# Learned estimates of DFT results for materials that may not exist (not calculations)

Q: What does an ML model of a dielectric-dependent hybrid+SOC give for the potassium niobate/Ba$_{0.5}$Ca$_{0.5}$Hf$_{0.25}$Sn$_{0.75}$O$_3$ heterojunction grown on Ba$_{0.5}$Pb$_{0.5}$SnO$_3$(001) (remark: this method failed a lab check)?
A: The valence band lineup (first layer measured from the second layer) is 0.80 eV.